formula & functional & work of separation without relaxation [J m-2] \\
\hline
monolayer PdSe2 on PtTe & ML-r2SCAN+rVV10 & 0.32 \\
1L PtSe$_{2}$ contacted by MoSi$_{2}$(110) & ML-r2SCAN+rVV10 & 1.13 \\